Formula & Space group & Theory & Estimated bandgap energy [eV] \\
\hline
BaAlSi4N7 & P63mc & ML-HSE06 & 4.70 \\
Na2PuI4Br2 & P21212 & ML-HSE06 & 1.30 \\
monoclinic BaVP$_{2}$O$_{8}$ & C2/m, no. 12 & ML-HSE06 & 3.02 \\
monoclinic MgPuNa$_{2}$Se$_{4}$ & Cc, no. 9 & ML-HSE06 & 1.33 \\
rhombohedral Rh$_{8}$PtPd$_{3}$Os$_{4}$ & R3, no. 146 & ML-HSE06 & 0.00 \\
cubic AgLi$_{2}$SbSe$_{4}$ & P2$_{1}$3, no. 198 & ML-G0W0 with spin-orbit coupling & 2.14 \\
hexagonal AgK$_{5}$P$_{2}$ & P6$_{3}$/mmc, no. 194 & ML-HSE06 & 1.18 \\
Cs4RbGaSi2Pt5 & R-3m & ML-HSE06 & 0.15 \\
orthorhombic SnNb$_{2}$B$_{2}$ & Immm, no. 71 & ML-HSE06 & 0.00 \\
orthorhombic Cu$_{4}$V$_{2}$Sc$_{2}$BaO$_{12}$ & Pmmm, no. 47 & ML-HSE06 & 0.27 \\
orthorhombic AsN$_{4}$H$_{8}$Cl & Pbcn, no. 60 & ML-HSE06 & 5.51 \\
orthorhombic LaZnPTe & Pmn2$_{1}$, no. 31 & ML-HSE06 & 0.93 \\
monoclinic Nb$_{3}$InCa$_{2}$O$_{10}$ & P2$_{1}$, no. 4 & ML-HSE06 & 1.88 \\
orthorhombic NaYBaTe$_{2}$S & Cmcm, no. 63 & ML-HSE06 & 1.80 \\
cubic CuIrTiMg & F-43m, no. 216 & ML-HSE06 & 0.00 \\
monoclinic C$_{8}$H$_{10}$Cl$_{2}$MnN$_{4}$O$_{2}$ & C2/c, no. 15 & ML-HSE06 & 3.04 \\
trigonal Mo$_{2}$Hg$_{2}$CdCr$_{6}$Se$_{19}$ & P-3, no. 147 & ML-HSE06 & 0.11 \\
HfAs2O7 & P21 & ML-HSE06 & 6.13 \\
monoclinic Np$_{4}$KO$_{12}$ & C2/m, no. 12 & ML-HSE06 & 2.27 \\
Ba2SrF4Cl2 & I4/mmm & ML-HSE06 & 7.39 \\
PdTi39N40 & Cm & ML-HSE06 & 0.00 \\
triclinic TaSn$_{12}$Zr$_{3}$Cs$_{8}$AsO$_{35}$ & P1, no. 1 & ML-HSE06 & 3.08 \\
monoclinic CoFe$_{3}$In$_{2}$RaF$_{16}$ & C2/m, no. 12 & ML-HSE06 & 1.98 \\
rhombohedral ZnCO$_{3}$ & R-3c, no. 167 & an ML model of an optimally tuned hybrid with spin-orbit coupling & 7.41 \\